Machine-learning estimates, not calculations

sapphire (alumina), pair made of a Na dopant on an Al site and a W dopant on an Al site; estimated HSE; association energy (positive = bound) for Fermi level at the conduction band minimum: -1.51 eV
Cu2O (Pn-3m), P on O's site next to Zn on Cu's site; ML-predicted HSE; association energy (positive = bound) for (P<sub>O</sub>–Zn<sub>Cu</sub>)<sup>+</sup> from P<sub>O</sub><sup>0</sup> + Zn<sub>Cu</sub><sup>+</sup>: 0.57 eV
wurtzite gallium nitride, pair made of a S dopant on a N site and a Cl interstitial defect; estimated HSE; association energy (positive = bound) for (S<sub>N</sub>–Cl<sub>i</sub>)<sup>2+</sup> from S<sub>N</sub><sup>+</sup> + Cl<sub>i</sub><sup>+</sup>: -0.6 eV
2H-aluminum nitride, pair made of a La dopant on an Al site and a Sr dopant on an Al site; estimated HSE; association energy (positive = bound) for neutral defects: 0.24 eV
monoclinic gallium oxide, pair made of an Al dopant on a Ga site and an Y dopant on a Ga site; surrogate HSE; association energy (positive = bound) for (Al<sub>Ga</sub>–Y<sub>Ga</sub>)<sup>0</sup> from Al<sub>Ga</sub><sup>0</sup> + Y<sub>Ga</sub><sup>0</sup>: 0.04 eV
zinc-blende AlAs (F-43m), Si on Al's site next to interstitial C; ML-predicted HSE; association energy (positive = bound) for neutral defects: 1.56 eV
rutile SnO2 (P42/mnm), Ca on Sn's site next to Zn on Sn's site; estimated HSE; association energy (positive = bound) for neutral defects: 1.55 eV
zincblende cadmium telluride (F-43m), pair made of a Br dopant on a Te site and a Na dopant on a Cd site; estimated HSE; association energy (positive = bound) for (Br<sub>Te</sub>–Na<sub>Cd</sub>)<sup>0</sup> from Br<sub>Te</sub><sup>+</sup> + Na<sub>Cd</sub><sup>-</sup>: 0.74 eV